Surrogate-model predictions

ML-estimated r²SCAN+rVV10 predicts that the Mo3Ge(110)/BaAgSb(10-10) interface (remark: this method failed a lab check: work of separation) has an interface separation energy of 1.81 J m-2.

ML-estimated r²SCAN+rVV10 gives the BP(111)B/PtF4(110) interface an interface separation energy of 3.2 J m-2.

ML-estimated r²SCAN+rVV10 predicts that Pm-3m RuAl(100) on P63/mcm Y5Ge3(10-10) has an interface separation energy of 4.42 J m-2.

ML-estimated r²SCAN+rVV10 gives P63/mmc Cr2AlC(10-10) on P42/mnm TiO2(100) (remark: this method failed a lab check: work of separation) an interface separation energy of 1.09 J m-2.

ML-estimated r²SCAN+rVV10 predicts that Cmmm Ta5B6(010) on Cmmm Nb5B6(010) has an interface separation energy of 6.43 J m-2.

ML-estimated r²SCAN+rVV10 predicts that the δ-NbN(100)/TiB2(10-12) interface has an interface separation energy of 4 J m-2.

ML-estimated r²SCAN+rVV10 predicts that Fd-3m LaRh2(100) on P63/mmc Zr(10-10) has an interface separation energy of 4.04 J m-2.

ML-estimated r²SCAN+rVV10 gives I4/mmm La2BiO2(103) on Fm-3m Pt(110) an interface separation energy of 2.44 J m-2.